Surrogate-model predictions

Crystal, Functional, Remark, Work of separation [J/m²]
NdCd(111) on a KBr(100) substrate, surrogate r²SCAN+rVV10, this method failed a lab check: work of separation, 0.42
I4/mcm Cr5B3(112) on R-3m RbLaO2(0001), surrogate r²SCAN+rVV10, this method failed a lab check: work of separation, 0.8